Approximate values: calculated results with some random noise added.

Approximate r2SCAN predicts the upper bound to the energy barrier for migration in three dimensions for Mg migration by the vacancy mechanism in AlN (P63mc, wurtzite, on Al's site, paired with a vacancy of Al, charge -4) (remark: The guest and the vacancy have formal charges of one sign, so they may repel, and be kept together only by the definition) to be 2.6 eV.
As for MgS0.125Se0.8125Te0.0625/InP on InP(110) (remark: this method failed a lab check: barrier for electrons), the conduction band lineup (InP measured from MgS₀.₁₂₅Se₀.₈₁₂₅Te₀.₀₆₂₅) with approximate HSE06 with spin–orbit coupling comes out at -0.7 eV.
For a system consisting of a Si–Ta defect pair (Si_Hf–Ta_Hf) in orthorhombic HfO₂ (Pca2₁, #29), the approximate HSE06 metastable (0/−1) defect level above the top of the valence band is about 4.8 eV.
Method: approximate r2SCAN (VASP, relaxed); property: impurity segregation energy from the bulk; structure: P_Si in the film at the a-Ti₀.₅₀Si₀.₅₀/Si interface (sample 1, site 9, neighbors: 6 Ti, 3 Si); value: -1.15 eV.
In the approximate HSE06 with spin–orbit coupling description of GaAsSb (37.5% Sb)/AlAsP (43.75% P) (substrate: GaAs(001)), the valence band lineup (GaAs₀.₆₂₅Sb₀.₃₇₅ measured from AlAs₀.₅₆₂₅P₀.₄₃₇₅) is 1.28 eV.
